Estimated by a model fitted to DFT

monoclinic ZrO2 [P21/c], Nb on Zr's site next to interstitial Cr by ML-HSE (remark: shallow levels aren't counted) => double acceptor level (1-/2-) above E_v 5.05 eV
zinc-blende InP [F-43m], vacancy of P next to interstitial Cu by ML-predicted HSE => complex binding energy for neutral defects (energy cost of separating the pair) 1.37 eV
beta-Si3N4 [P63/m], Ga on N's site next to Sn on Si's site by ML-predicted HSE => complex binding energy for Ga_N⁰ + Sn_Si²⁻ → (Ga_N-Sn_Si)²⁻ (energy cost of separating the pair) 1.45 eV
molybdenite (MoS2) [P63/mmc, no. 194], complex formed by N substituting for S and Si substituting for Mo by surrogate HSE (remark: shallow levels aren't counted) => triple acceptor level (2-/3-) above E_v 1.36 eV